These calculated values have been blurred a little, so none is exact

We ran approximate HSE06 on the first-neighbour pair formed by the Ca-on-Al substitution and substitutional Ca on the Al site in wurtzite AlN (P63mc) and found that its binding energy of the -1 complex is -0.29 eV. We ran approximate HSE06 on the N-on-O substitution in the first coordination shell of Si substituting for La in hexagonal La2O3 and found that its transition level below conduction band (+2/0) is 2.71 eV. We ran approximate HSE06 on a complex of F at a site normally held by O and the F-on-O substitution at nearest-neighbour separation in rutile GeO2 (P42/mnm) and found that its binding energy at E_F = the conduction band's bottom is -0.48 eV. When the V_O-V_Zr complex in monoclinic ZrO2 is calculated with approximate HSE06 (remark: the host may rearrange around v_O–v_Zr(+2); a lower state of v_O–v_Zr(+2) may be missing; the host may rearrange around v_Zr(0); v_Zr can rearrange into a lower defect), the association energy for v_O(+2) + v_Zr(0) → v_O–v_Zr(+2) is 1.33 eV. When a complex of Be replacing a C atom and a vacancy on the C site in diamond is calculated with approximate HSE06, the binding energy associated with Be_C(-2) + v_C(0) → Be_C–v_C(-2) is 3.45 eV. We ran approximate HSE06 on a complex of Ge on the Si site and S replacing a C atom in 4H-SiC and found that its transition level for +2/+1 relative to the VBM is 2.87 eV. When N on O's site next to N on O's site in rock-salt MgO is calculated with approximate HSE06, the pair binding energy (N_O(-1) + N_O(0) → N_O–N_O(-1)) is 0.26 eV. We ran approximate r2SCAN on the -1 state of interstitially diffusing F in Ga2O3 (C2/m) (β-phase) and found that its rate-limiting migration barrier (along [0 1 0]) is 0.31 eV.